A fitted model's guesses for known or invented materials (not first-principles results):

| Formula | Space group | Method | Result |
|---|---|---|---|
| orthorhombic V3(O2)F13 | Pmn21 | ML-HSE06 hybrid DFT | optical dielectric constant 2.37 |
| rhombohedral TiVO3 | R-3 | ML-PBEsol+U | optical dielectric constant 11.1 |
| Rb4Zr3SiO10 | P-1 | ML-r2SCAN meta-GGA | ε∞ (r2SCAN) 3.20 |
| monoclinic Cs2GaS4 | C2/m | ML-HSE06 hybrid DFT | optical dielectric constant 3.60 |
| tetragonal Ca6RuO7(OH) | I4mm | ML-r2SCAN meta-GGA | optical dielectric constant 4.27 |
| monoclinic Ca2Ti6O11N2 | Cm | ML-r2SCANh | optical dielectric constant 5.09 |
| K3BS3 | P21/c | ML-HSE06 hybrid DFT | optical dielectric constant 3.16 |
| beta-In(IO3)3 | - | ML-r2SCAN and r2SCAN+rVV10 | optical dielectric constant 3.92 |